We used a machine-learned model to estimate what the named method would give for every value below; these are not calculations or measurements. Some random noise has been added.

The interstitial binding energy (relative to the existing neutral cluster and a distant neutral interstitial, positive if bound) that surrogate HSE06 hybrid DFT assigns to a cluster of two Be substituted next to a vacancy in diamond cubic silicon with one N atom in an interstitial position attached is 4.33 eV.
The table lists the surrogate HSE06 hybrid DFT binding energy of the complex (neutral defects, positive means attraction) for the Ru_{Ge}–Ruᵢ center in diamond-cubic germanium as 1.13 eV.
According to surrogate r2SCAN meta-GGA, the segregation energy (final minus initial energy as the dopant leaves the semiconductor interior for the best interface site) for Mn at an interstitial site at the PtGa2/Ge(111) interface (remark: an idealized interface) equals -3.18 eV.
Within the surrogate r2SCAN meta-GGA approximation, the work of separation for Al3Sc(111) on Ta2C(0001) with a sheet density of 6.5e14 Al atoms per cm² trapped beneath the film (remark: not checked against measurements) takes the value about 2.2 J m-2.
Next is S occupying one Si site at the boundary between SiGe(001) and a film of HfO1.22N0.52 (remark: an idealized interface; a learned potential made the glass), where surrogate r2SCAN meta-GGA puts the segregation energy (final minus initial energy as the dopant leaves the semiconductor interior for the best interface site) at -1.6 eV.
The surrogate HSE06 hybrid DFT binding energy of the added interstitial for an extra Ru atom between lattice sites held at a vacant site bordered by two As in substitutional positions in diamond-cubic Ge (Fd-3m) (remark: all defects neutral) is 3.4 eV.
In surrogate HSE06 hybrid DFT, the binding energy (positive if they attract) (between neutral defects) associated with a pair made of a substitutional strontium atom and iron in an interstitial position in α-germanium is 1.87 eV.
With the surrogate r2SCAN+rVV10 functional, the relaxed separation work for Pd2Si(11-21) coated with Os(0001), with Cl at 7.5 atoms per nm² at the boundary (remark: this method has passed no lab check, and failed one on pairs that react) works out to 0.6 J m-2.
We consider the vacancy-vacancy pair (V_Al–V_As) in AlAs (aluminium arsenide), for which the surrogate HSE06 hybrid DFT binding energy (positive if they attract) (between neutral defects) is about 3.3 eV.
Next is the Li–Te complex (Li(i)–Te(S)) in cubic zinc sulfide, where surrogate HSE06 hybrid DFT puts the pairing energy for neutral defects (> 0 is attractive) at 0.40 eV.
System: a single Ti interstitial at the interface of VRh3 on Si(111) (remark: an idealized interface); functional: surrogate r2SCAN meta-GGA; best-site segregation energy (interface minus semiconductor interior): about -2.4 eV.
According to surrogate r2SCAN meta-GGA, the work of separation for the Ag(111)/Zr-terminated CaZrO3(010) junction incorporating 1.2e15 C atoms per square centimetre (remark: not checked against measurements) equals 0.17 J m-2.
Property: relaxed work of separation (impurity left on the energetically preferred surface); system: an interface holding B at a coverage of 0.25 ML between Os(0001) and Nb2O5(111) (remark: not checked against measurements); surrogate r2SCAN meta-GGA value: 1.3 J m-2.
Our surrogate HSE06 hybrid DFT estimate of the association energy (positive means attraction) for neutral pair from neutral constituents for the Be-F pair (Be_W–F_Se) in 2H-WSe2 (P6_3/mmc, hexagonal) is 1.9 eV.
With surrogate r2SCAN meta-GGA, the segregation energy (negative when the best interface site is more stable than a site inside the semiconductor) for an extra Ti atom between lattice sites in the interfacial region of Rh2Si/Si(111) (remark: an idealized interface) is -2.8 eV.
